Estimates from a network trained on simulations for possibly hypothetical materials (not simulated directly)

## La2CuSn2 in C2/m, #12
ML-r²SCAN results
plasma frequency: 1.65 eV

## La2CdIrSn2 in P-6m2
ML-r²SCAN results
bulk modulus B: 74 GPa

## SrLaFeMoO6 in P21, #4
ML-HSE06 results
electronic dielectric constant: 5.98

## Mn3FeS6 in R3, #146
ML-HSE06 results
estimated bandgap: 0.05 eV

## Mg3PtC in Cmcm, #63, (130) slab
ML-r²SCAN results
surface energy: 0.99 J m-2

## amorphous La87Ni8Y5 oxide
ML-r²SCAN+rVV10 results
remark: a learned potential made the glass
energy of formation from the elements: -3.55 eV atom⁻¹

## Al5C3N in P63mc, #186, cobalt dopant on an aluminum site (CoAl), in the growth that favours it most
ML-r²SCAN with HSE06 band edges results
remark: further charges may be stable
defect formation energy with E_F halfway between the VBM and CBM: 2.27 eV

## non-crystalline Si-Ti-Sr-Al-O (cation ratio Si:Ti:Sr:Al = 71:14:10:5)
ML-r²SCAN results
remark: a learned potential made the glass
form. energy: -3.01 eV atom⁻¹